Crystal; Space group; Case; Theory; Remark; (0/-) level relative to the valence band maximum [eV]
tetragonal ErPO4; -; F(O); ML-DD-RSH-CAM; "further charges may be stable; 4f levels left out"; 6.68
As2Se3; P2_1/c, No. 14; N(Se); ML-DD-RSH-CAM; further charges may be stable; 0.62